Estimated by a model fitted to DFT

estimated r2SCAN+rVV10 predicts that C2/m TiO(20-1) on Pm-3m ScRh3(100) has a work of separation per unit area of 3.98 J m⁻².

estimated r2SCAN+rVV10 predicts that Pm-3m RuAl(110) on C2/m CuAl(001) has a work of separation per unit area of 3.69 J m⁻².

estimated r2SCAN+rVV10 predicts that cubic Mo3Si(110) with a face-centered cubic Au(100) overlayer has a work of separation per unit area of 3.59 J m⁻².

estimated r2SCAN+rVV10 predicts that B3 BeTe(110) with a B1 HoS(100) overlayer (remark: this method failed a lab check: work of separation) has a work of separation per unit area of 0.73 J m⁻².